rhombohedral Cl6 Ir1 Li1 Na2 (R3) by ML-DFT (r2SCAN) => effective mass (holes) 6.5 m0
cubic O4 Ti3 V1 (Pm-3m), one vanadium and one titanium atom with their lattice sites swapped, charge: 0 by ML-DFT (r2SCAN) => antisite pair formation energy (nearby sites) 0.10 eV
amorphous Si-B-Al-Mg-O (cation ratio Si:B:Al:Mg = 51:20:17:12) by ML-r2SCAN+rVV10 (remark: a learned potential made the glass) => mass density ρm 2.35 g/cc
AlₓGa₁₋ₓAs (x = 0.6875)/Si₁₋ₓGeₓ (x = 0.90625) heterojunction, pseudomorphic on Si₀.₂₅Ge₀.₇₅(001) by ML-HSE06 + SOC (remark: this method failed a lab check) => conduction band offset (second layer relative to the first layer) -0.08 eV
tetragonal magnesium silicon arsenide (MgSiAs₂) (I-42d), (101) face by ML-DFT (r2SCAN) => surface energy per unit area 0.84 J/m^2
hexagonal copper (Cu) (P6₃/mmc), (10-12) face by ML-DFT (r2SCAN) => vacuum work function 4.57 eV
TaCo₃ contact to InAs (110) by ML-r2SCAN with HSE06 band edges (remark: this method failed a lab check) => φBn -0.48 eV
monoclinic Al1 Ca1 H1 O5 Si1(001) slab (P2₁/c), from the bulk band edges by ML-hybrid DFT (HSE06) => ionisation energy 7.90 eV
HfSn on ZnO(0001) by ML-r2SCAN with HSE06 band edges (remark: this method failed a lab check) => φBn -0.78 eV
largely disordered AgAl on amorphous Al2O3 with 2 O/nm² between them by ML-DFT (r2SCAN) (remark: a learned potential made the glass) => ideal work of separation with unrelaxed surfaces 2.50 J/m^2
amorphous SiO2/HfO2 with an oxide layer of 75% Tb and 25% C by ML-DFT (r2SCAN) (remark: a learned potential made the glass; this method failed a lab check; the HfO2 is largely crystalline) => threshold-voltage change (ΔVTH) -0.401 V
single-layer WSi₂N₄ supported on VN (100) by ML-r2SCAN+rVV10 with HSE06 band edges (remark: this method failed a lab check) => φBn 0.68 eV